Machine-learning estimates, not calculations

orthorhombic Co2Si(100) covered by cubic Cu3Au(110)
functional: ML-estimated r2SCAN+rVV10
work of separation: 3.9 J/m²

Rh(111) on ZnO(11−20) (wurtzite structure)
functional: ML-estimated r2SCAN+rVV10
remark: this method failed a lab check: a work of adhesion's change between two substrates
work of separation: 1.7 J/m²

orthorhombic Y3TaO7(110) covered by hexagonal Zr2InN(10-10)
functional: ML-estimated r2SCAN+rVV10
remark: this method failed a lab check: work of separation
work of separation: 1.4 J/m²

cubic KF(100) covered by tetragonal TiH2(101)
functional: ML-estimated r2SCAN+rVV10
remark: this method failed a lab check: work of separation
work of separation: 0.3 J/m²

cubic CoAl(110) covered by cubic Au(111)
functional: ML-estimated r2SCAN+rVV10
work of separation: 2.9 J/m²

Cmcm TaB(010) on Fm-3m Au(110)
functional: ML-estimated r2SCAN+rVV10
work of separation: 3.9 J/m²

tetragonal Pt2Si(101) covered by monoclinic Ta2Te3(20-1)
functional: ML-estimated r2SCAN+rVV10
work of separation: 0.9 J/m²

Hf(0001) on top of Hf-terminated orthorhombic perovskite-type SrHfO3(101)
functional: ML-estimated r2SCAN+rVV10
remark: this method failed a lab check: a work of adhesion's change between two substrates
work of separation: 2 J/m²

hexagonal MgB2(10-10) covered by rhombohedral Ni3Se2(01-12)
functional: ML-estimated r2SCAN+rVV10
work of separation: 1.5 J/m²

cubic Pd13Te3(100) covered by cubic BaNbO3(100)
functional: ML-estimated r2SCAN+rVV10
work of separation: 2 J/m²

hexagonal BaNiO3(10-10) covered by rhombohedral ZnPtF6(01-12)
functional: ML-estimated r2SCAN+rVV10
work of separation: 0.9 J/m²

P63/mmc V2AlC(0001) on Pm-3n V3Sn(100)
functional: ML-estimated r2SCAN+rVV10
work of separation: 4.6 J/m²

tetragonal BaTiO3(100) covered by tetragonal ZnAl2Se4(001)
functional: ML-estimated r2SCAN+rVV10
work of separation: 1.4 J/m²

Pm-3m ScAl3(111) on R-3m LiCoO2(0001)
functional: ML-estimated r2SCAN+rVV10
remark: this method failed a lab check: work of separation
work of separation: 1 J/m²

Fm-3m HfB12(100) on Pnma SrCO3(101)
functional: ML-estimated r2SCAN+rVV10
remark: this method failed a lab check: work of separation
work of separation: 1.1 J/m²

P-421c Pd4Se(100) on P63mc GaN(11-20)
functional: ML-estimated r2SCAN+rVV10
remark: this method failed a lab check: work of separation
work of separation: 2.5 J/m²

P63/mmc Zr(10-10) on Pca21 PtGeSe(100)
functional: ML-estimated r2SCAN+rVV10
remark: this method failed a lab check: work of separation
work of separation: 3.4 J/m²

Fm-3m SrTe(100) on F-43m BAs(100)
functional: ML-estimated r2SCAN+rVV10
work of separation: 0.7 J/m²

orthorhombic P(010) covered by tetragonal Zr2Ni(211)
functional: ML-estimated r2SCAN+rVV10
remark: this method failed a lab check: work of separation
work of separation: 3.1 J/m²

Ni(111) on CeO2(111) (fluorite structure)
functional: ML-estimated r2SCAN+rVV10
remark: this method failed a lab check: a work of adhesion's change between two substrates
work of separation: 1.9 J/m²

orthorhombic InI(010) covered by hexagonal BaAg5(10-10)
functional: ML-estimated r2SCAN+rVV10
remark: this method failed a lab check: work of separation
work of separation: 0.8 J/m²

cubic BaO(100) covered by cubic ThRh3(110)
functional: ML-estimated r2SCAN+rVV10
remark: this method failed a lab check: work of separation
work of separation: 1.7 J/m²

Tl(0001) on top of C(0001) (graphite type)
functional: ML-estimated r2SCAN+rVV10
remark: this method failed its lab check
work of separation: 0.4 J/m²

cubic RuSi(110) covered by cubic ScNi2(110)
functional: ML-estimated r2SCAN+rVV10
remark: this method failed a lab check: work of separation
work of separation: 5.1 J/m²

cubic KBr(100) covered by tetragonal V3B2(100)
functional: ML-estimated r2SCAN+rVV10
remark: this method failed a lab check: work of separation
work of separation: 0.8 J/m²

Fm-3m Ac(111) on Fd-3m ScNi2(111)
functional: ML-estimated r2SCAN+rVV10
work of separation: 2.9 J/m²

tetragonal Nb5Te4(110) covered by cubic Ir(110)
functional: ML-estimated r2SCAN+rVV10
work of separation: 2.9 J/m²

tetragonal Ba2OTe(001) covered by cubic GaAs(100)
functional: ML-estimated r2SCAN+rVV10
work of separation: 0.5 J/m²

cubic CoS2(100) covered by cubic Pd3Sn(110)
functional: ML-estimated r2SCAN+rVV10
work of separation: 1.8 J/m²

monoclinic CoGe(100) covered by tetragonal MnPd(101)
functional: ML-estimated r2SCAN+rVV10
work of separation: 3 J/m²

cubic Pd(111) covered by cubic RhSi(110)
functional: ML-estimated r2SCAN+rVV10
work of separation: 3.9 J/m²

hexagonal V2GaC(0001) covered by tetragonal Ta5Ge3(110)
functional: ML-estimated r2SCAN+rVV10
work of separation: 5.2 J/m²